amorphous Hf0.9Mg0.1S1.9 on GaN
functional: ML-r2SCAN with hybrid band edges
remark: a learned potential made the glass; this method failed a lab check
electron barrier: 0.99 eV

amorphous In37Sn33La19Ga11 oxide
functional: ML-r2SCAN+rVV10
remark: a learned potential made the glass
formation energy: -2.16 eV/atom